Properties predicted by machine learning for real and hypothetical materials (not calculations).

Co9Ga2P [P4/mmm]
functional: ML-DFT (r2SCAN)
plasma frequency: 4.22 eV

InNi2Ti5Zn4 [C2/m]
functional: ML-DFT (r2SCAN)
plasma frequency: 2.06 eV

ScZrCoSi2 [C2/m]
functional: ML-DFT (r2SCAN)
plasma energy in r2SCAN: 2.21 eV

Ga2Sn3Sr [P42/mmc]
functional: ML-DFT (r2SCAN)
plasma frequency: 5.37 eV

Au3LaPd4Zn3 [P4mm]
functional: ML-DFT (r2SCAN)
plasma frequency: 4.49 eV

Pd3Si2Yb [P6/mmm]
functional: ML-DFT (r2SCAN)
plasma frequency: 3.75 eV

Pt2Cu2Au3 [P-1]
functional: ML-DFT (r2SCAN)
plasma frequency: 5.56 eV

La2SiCu3 [Fmmm]
functional: ML-DFT (r2SCAN)
plasma frequency: 3.00 eV

Co4Nb5Ru11V2 [R-3c]
functional: ML-DFT (r2SCAN)
plasma frequency: 2.47 eV

AlGe4Mg [Immm]
functional: ML-r2SCAN, from the Fermi surface
mean plasma frequency: 5.63 eV

Ba2Ge4PdZn3 [P-4m2]
functional: ML-DFT (r2SCAN)
plasma frequency: 4.40 eV

Se5SnY6 [C2/m]
functional: ML-r2SCAN+rVV10
plasma frequency: 4.36 eV

Bi3Se2Te2 [R-3m]
functional: ML-r2SCAN+rVV10
plasma frequency: 3.23 eV

AgLa2P3Pt4 [P-4m2]
functional: ML-DFT (r2SCAN)
plasma frequency: 3.58 eV

YGaSn [I41md]
functional: ML-DFT (r2SCAN)
plasma frequency: 2.13 eV

Ac4BaP2S5Sb [R-3m]
functional: ML-DFT (r2SCAN)
plasma frequency: 1.82 eV

NiGaGe2 [P21/m]
functional: ML-DFT (r2SCAN)
plasma frequency: 5.23 eV

Al2B5Ca6Fe5Ga3La4 [Pmmn]
functional: ML-DFT (r2SCAN)
plasma frequency: 1.48 eV

Al6RhZr2 [R-3m]
functional: ML-DFT (r2SCAN)
plasma frequency: 3.21 eV

HfMn2Si2 [F-43m]
functional: ML-r2SCAN, from the Fermi surface
mean plasma frequency: 2.37 eV

Ir3Ti2Zr [P4/mmm]
functional: ML-DFT (r2SCAN)
plasma frequency: 4.24 eV

AlBZr4 [P2/m]
functional: ML-DFT (r2SCAN)
plasma frequency: 2.89 eV

InPd2Sr2 [Fdd2]
functional: ML-r2SCAN, from the Fermi surface
mean plasma frequency: 2.26 eV

Y2Al2Te [R-3m]
functional: ML-DFT (r2SCAN)
plasma frequency: 2.74 eV

AgBa2Ra2Sr9Y2 [Cm]
functional: ML-DFT (r2SCAN)
plasma frequency: 1.14 eV

In8Mg2Sn [C2/m]
functional: ML-DFT (r2SCAN)
plasma frequency: 6.64 eV

AcMg4Si3 [P4/mmm]
functional: ML-DFT (r2SCAN)
plasma frequency: 2.35 eV

GaRhSb3Y [C2/m]
functional: ML-r2SCAN+rVV10
plasma frequency: 2.93 eV

Cs2SnTa [P-6m2]
functional: ML-r2SCAN, from the Fermi surface
mean plasma frequency: 2.23 eV

CuLa2Sb4 [P-4m2]
functional: ML-r2SCAN+rVV10
plasma frequency: 4.66 eV

AuBa8Pt3 [C2221]
functional: ML-r2SCAN+rVV10
plasma frequency: 1.77 eV

Ba2CuRh [R3m]
functional: ML-r2SCAN+rVV10
plasma frequency: 2.00 eV